Estimates from a network trained on simulations for real and hypothetical materials (not calculations).

TiAl(101) deposited on B-terminated TaB$_2$(0001) by ML-r²SCAN+rVV10 (remark: this method failed a lab check) => work of separation (WoS) 4.28 J m⁻²
SnSe$_2$ monolayer in contact with TiS$_2$ by ML-r²SCAN+rVV10 with HSE06 band edges (remark: this method failed a lab check) => n-type Schottky barrier height 0.75 eV